Estimates, from a fitted model

Columns: ML-estimated total thermal conductivity [W m⁻¹ K⁻¹]; ML-estimated enthalpy of formation [eV/atom]; ML-estimated bulk modulus [GPa]
BaSr3Mg2Ag3P5 | 1.56 -0.90 52
Ta8.1As0.9Pb12O20F29 | 0.89 -2.67 56
ScVB (No. 62) | 25.0 -0.55 139
Ca3Be2Ga6C7 | 9.7 -0.17 106
BaMnSi | 3.22 -0.38 31.1
Zr0.84Ti0.16CoSb | 11.4 -0.76 133
Al0.8In0.2As | 12.4 -0.53 71
Li2.6As0.67Se0.33 | 2.76 -0.96 33.9
YGaSe3 | 1.30 -1.45 43.9
Al2Ru0.95Pd0.05 | 10.2 -0.67 175
RbBaF3 | 1.89 -3.64 38.0
Rh0.97Sn0.03 (No. 227) | 91 -0.02 265
CaSe3 | 1.30 -1.09 36.0
BaIn2SiS6 | 0.77 -1.19 38.5
Rb0.6K0.4S | 0.85 -1.11 18.2
Li3Yb2In6Ag5Se16 | 0.70 -0.85 43.1
Yb21Mn4As18 | 1.91 -1.29 65
Mn3Tc2Cl3Br6 | 1.15 -1.01 20.5
TlP4F13 | 1.00 -2.47 9.9
Gd3NbO7 | 0.99 -3.59 132
Cu0.55Ag0.4InTe1.92S0.08 (No. 122) | 1.37 -0.31 40.3
GdFeSb | 4.21 -0.69 75
CoSbTm | 2.38 -0.74 106
HfFeSb | 10.0 -0.50 126